Machine-learning estimates, not calculations

tetragonal SrNb4O6(001) on a hexagonal Y5Ge3(10-10) substrate
functional: ML-estimated r²SCAN+rVV10
W_sep: 2.2 J/m²

cubic ScPt3(111) on a MAX-phase Zr2InN(0001) substrate
functional: ML-estimated r²SCAN+rVV10
W_sep: 4.66 J/m²

magnesium(0001) on tungsten trioxide (001)
functional: ML-estimated r²SCAN+rVV10
remark: this method failed a lab check: a work of adhesion's change between two substrates
W_sep: 1.91 J/m²

rhodium(111) on tantalum pentoxide (111)
functional: ML-estimated r²SCAN+rVV10
remark: this method failed a lab check: a work of adhesion's change between two substrates
W_sep: 1.34 J/m²